Surrogate-model predictions

At the surrogate r2SCAN level, the Cd_C–V_C complex in charge state +2 in 4H-SiC shows a migration barrier of 4.71 eV.